At the ML-r²SCAN+rVV10 level, YI₃ (yttrium triiodide) in R3̄ (at 300 K) shows a κL (isotopically pure) of 0.8 W/m-K.
At the ML-r²SCAN level, Be1 Mn3 N1 Nb3 Si1 in P1̄ shows a predicted Eg of 0.0 eV.
At the ML-r²SCAN+rVV10 level, the Pd–O antisite pair in PdO₂ (palladium(IV) oxide) in Pbca (charge: 0) shows an energy required to interchange two atoms on nearby lattice sites of 5.3 eV.
At the ML-r²SCAN+rVV10 with HSE06 band edges level, Se vacancy in AcIrSe3 in Pnma (remark: further charges may be stable) shows a charge-state transition level (0/−) referenced to the VBM of 0.9 eV.
According to ML-r²SCAN with HSE06 band edges, the In₂AsP(001)/TaIr interface (remark: this method failed a lab check) has a Schottky barrier height for electrons of 0.0 eV.
According to ML-RPBE, a (312̄) slab of C4 Zr5 in C2/m has a RPBE adsorption energy of H of -0.9 eV.
According to ML-r²SCAN+rVV10, K₂Te(111) (Fm3̄m) covered by Na(100) (Im3̄m) (remark: this method failed a lab check) has a work of separation W_sep of 0.1 J/m2.
At the ML-PBE0 level, Sc3TaO6 in Ia-3 shows an ε(0) of 17.